a-(HfO2)0.74(TeO2)0.26 by ML-r2SCAN+rVV10 (remark: a learned potential made the glass) => material density 8.10 g/cc
Cs6Te9As6P14 (I-4m2), (001) surface by ML-r2SCAN+rVV10 => ionization potential (IP) 4.21 eV
B2Pt2SeY (I4/mmm), neutral V(Y), Y-rich chemical potentials by ML-r²SCAN => E_f 3.81 eV
AsCdIn3Se4 (P1) by ML-HSEsol => estimated energy band gap 1.50 eV